ML estimates for real and hypothetical materials (not calculations):

1. Pd$_{5}$Ba$_{2}$Sb (space group I4mm): ML-r2SCAN elastic constant (C44) 18.2 GPa
2. Si$_{3}$As$_{2}$S$_{3}$ (space group P1): ML-r2SCAN+rVV10 and r2SCAN elastic constant (C44) 23.9 GPa